Q: What does ML-r2SCAN+rVV10 give for a film of cubic PrN(100) on cubic ScAuSn(110) (remark: this method failed a lab check)?
A: The work of separation is 1.4 J m-2.

Task: estimate the ML-r2SCAN+rVV10 result for the (01-1) facet of RuSi8As8S7 (P1) (from the bulk band edges).
Answer: E_vac − E_VBM 5.6 eV

Q: What does ML-r2SCAN+U give for SrGe2VO7 (P-1)?
A: The bulk modulus K is 97 GPa.

Q: What does ML-hybrid DFT (HSE06) give for LaY2GaO6 (Pna2_1)?
A: The estimated band-gap energy is 5.6 eV.